amorphous aluminum-antimony-selenium (9 at.% Al, 34 at.% Sb and 57 at.% Se) was studied in ML-r²SCAN+rVV10 (remark: a learned potential made the glass), where its E equals 21.7 GPa.